Q: What does ML-HSE06 on a learned potential's paths give for interstitial O diffusion in IrPO4 (I4_1/amd) (path: the easiest)?
A: The activation energy for migration is 0.8 eV.

Q: What does ML-r2SCAN on a learned potential's paths give for O migration by the interstitial mechanism in BaTm2ZnO5 (Pnma) (path: the easiest)?
A: The activation energy for migration is 0.8 eV.

Q: What does ML-r2SCAN on a learned potential's paths give for Nb migration by the vacancy mechanism in Nb43Al3W3 (Imma) (path: the easiest)?
A: The activation energy for migration is 0.7 eV.

Q: What does ML-r2SCAN on a learned potential's paths give for Ge migration by the interstitial mechanism in Rh2GeAs (Pmc21) (path: the easiest)?
A: The activation energy for migration is 0.6 eV.

Q: What does ML-HSE06 on a learned potential's paths give for B vacancy hopping in PbPd(BO3)2 (R-3) (ion charge: 2, path: the easiest)?
A: The activation energy for migration is 2.1 eV.

Q: What does ML-r2SCAN on a learned potential's paths give for interstitial Ag diffusion in CaAgP (P2_1/m) (ion charge: 2, path: the easiest)?
A: The activation energy for migration is 0.2 eV.

Task: estimate the ML-r2SCAN on a learned potential's paths result for interstitial Ni diffusion in Mg7Al5Ni9 (P4/mmm) (path: the easiest).
Answer: activation energy for migration 0.6 eV

Q: What does ML-r2SCAN on a learned potential's paths give for interstitial O diffusion in Ba3ZrNb5O12 (P4/nmm) (path: the easiest)?
A: The activation energy for migration is 0.7 eV.